Predictions of a model fitted to DFT for real and hypothetical materials:

When tetragonal SrGa₂Se₄ (I-4, no. 82) is calculated with ML-r²SCAN, the mean lattice thermal conductivity with one isotope of each element at 300 K by the Boltzmann equation in r2SCAN is 1.18 W/(m K).

We ran ML-r2SCAN+U on monoclinic BaZr₂FeSi₂O₉ (C2, no. 5) (temp. 300 K) and found that its isotopically pure lattice thermal conductivity is 2.52 W/(m K).

We ran ML-r²SCAN on CdZn4O5 (Fdd2) (at 300 K) and found that its isotopically pure lattice thermal conductivity is 11.5 W/(m K).

When BeP2 (I4122) (temperature: 300) is calculated with ML-r2SCAN+rVV10, the mean lattice thermal conductivity with one isotope of each element at 300 K by the Boltzmann equation in r2SCAN is 37 W/(m K).

We ran ML-r²SCAN on triclinic PbC₄NH₅S₂ (P-1, no. 2) and found that its mean lattice thermal conductivity with one isotope of each element at 300 K by the Boltzmann equation in r2SCAN is 1.16 W/(m K).

When BaZn2F6 (C2) (at 300 K) is calculated with ML-r²SCAN, the isotopically pure lattice thermal conductivity is 1.24 W/(m K).

We ran ML-r²SCAN on triclinic CaIn₂(LaO₃)₂ (P-1, no. 2) (temp. 300 K) and found that its isotopically pure lattice thermal conductivity is 3.06 W/(m K).

When rhombohedral Li₃₀Zn₅Te₁₂O₈ (R-3m, no. 166) (temp. 300 K) is calculated with ML-r²SCAN, the isotopically pure lattice thermal conductivity is 1.79 W/(m K).

We ran ML-r2SCAN+U on RaMn2O3 (P-43m) (at 300 K) and found that its isotopically pure lattice thermal conductivity is 3.9 W/(m K).

When orthorhombic Mg₂Zn₆InHg₂AsS₁₀ (Cmc2₁, no. 36) (temperature: 300) is calculated with ML-r2SCAN+rVV10, the mean lattice thermal conductivity with one isotope of each element at 300 K by the Boltzmann equation in r2SCAN is 2.68 W/(m K).

When tetragonal HfZn₆SnTe₈Se (P4₂/mmc, no. 131) (temp. 300 K) is calculated with ML-r²SCAN, the isotopically pure lattice thermal conductivity is 1.59 W/(m K).

We ran ML-r²SCAN on orthorhombic CsLiP₂O₆ (Fdd2, no. 43) (temp. 300 K) and found that its isotopically pure lattice thermal conductivity is 0.97 W/(m K).

When rhombohedral MgWSiN₄ (R3, no. 146) is calculated with ML-r²SCAN, the mean lattice thermal conductivity with one isotope of each element at 300 K by the Boltzmann equation in r2SCAN is 20.4 W/(m K).

We ran ML-r²SCAN on Si4GeAsPS (I-42m) (temperature: 300) and found that its mean lattice thermal conductivity with one isotope of each element at 300 K by the Boltzmann equation in r2SCAN is 34 W/(m K).

When orthorhombic Sr₃CaMnTi₃O₁₂ (Pma2, no. 28) (temp. 300 K) is calculated with ML-r2SCAN+U, the isotopically pure lattice thermal conductivity is 3.6 W/(m K).

When tetragonal ZnP (P4₂/mnm, no. 136) (temp. 300 K) is calculated with ML-r²SCAN, the isotopically pure lattice thermal conductivity is 6.4 W/(m K).

We ran ML-r²SCAN on AlSiP (R3m) (at 300 K) and found that its isotopically pure lattice thermal conductivity is 83 W/(m K).

We ran ML-r²SCAN on monoclinic ScEr₃S₆ (P2₁/m, no. 11) and found that its mean lattice thermal conductivity with one isotope of each element at 300 K by the Boltzmann equation in r2SCAN is 2.99 W/(m K).

When rhombohedral Sr₃RaPtO₆ (R-3c, no. 167) (temp. 300 K) is calculated with ML-r²SCAN, the isotopically pure lattice thermal conductivity is 3.6 W/(m K).

We ran ML-r2SCAN+U on trigonal Zn₂NiO₃ (P-3m1, no. 164) (temp. 300 K) and found that its isotopically pure lattice thermal conductivity is 10.7 W/(m K).

We ran ML-r2SCAN+rVV10 on Ag2ZnGeSe4 (Pc) and found that its mean lattice thermal conductivity with one isotope of each element at 300 K by the Boltzmann equation in r2SCAN is 0.47 W/(m K).

When rhombohedral K₂Sn(SH)₆ (R-3, no. 148) (temperature: 300) is calculated with ML-r2SCAN+rVV10, the mean lattice thermal conductivity with one isotope of each element at 300 K by the Boltzmann equation in r2SCAN is 1.01 W/(m K).

When orthorhombic Hg₂ZnS₃ (Imm2, no. 44) (temperature: 300) is calculated with ML-r²SCAN, the mean lattice thermal conductivity with one isotope of each element at 300 K by the Boltzmann equation in r2SCAN is 0.96 W/(m K).

We ran ML-r2SCAN+rVV10 on SiAs2Se4 (P42/m) (at 300 K) and found that its isotopically pure lattice thermal conductivity is 1.36 W/(m K).

When trigonal KMgIrH₆ (P312, no. 149) (temperature: 300) is calculated with ML-r2SCAN+rVV10, the mean lattice thermal conductivity with one isotope of each element at 300 K by the Boltzmann equation in r2SCAN is 6.1 W/(m K).

When monoclinic SrAs₂O₆ (C2/c, no. 15) (temp. 300 K) is calculated with ML-r²SCAN, the isotopically pure lattice thermal conductivity is 2.79 W/(m K).

When monoclinic Ag₂Zn₂SiO₅ (P2₁, no. 4) is calculated with ML-r²SCAN, the mean lattice thermal conductivity with one isotope of each element at 300 K by the Boltzmann equation in r2SCAN is 1.27 W/(m K).

When CdZn4Te5 (P3m1) is calculated with ML-r2SCAN+rVV10, the mean lattice thermal conductivity with one isotope of each element at 300 K by the Boltzmann equation in r2SCAN is 6.2 W/(m K).

We ran ML-r2SCAN+D4 on cubic In₄SnSe₄ (Pa-3, no. 205) (temperature: 300) and found that its mean lattice thermal conductivity with one isotope of each element at 300 K by the Boltzmann equation in r2SCAN is 2.64 W/(m K).

We ran ML-r²SCAN on Ba7CaNd7Te2As7O14 (P-1) (at 300 K) and found that its isotopically pure lattice thermal conductivity is 1.71 W/(m K).

When tetragonal AgInSe₂ (I-42d, no. 122) is calculated with ML-r2SCAN+rVV10, the mean lattice thermal conductivity with one isotope of each element at 300 K by the Boltzmann equation in r2SCAN is 0.67 W/(m K).

When monoclinic ScUF₆ (C2/c, no. 15) (temp. 300 K) is calculated with ML-r2SCAN+U, the isotopically pure lattice thermal conductivity is 2.38 W/(m K).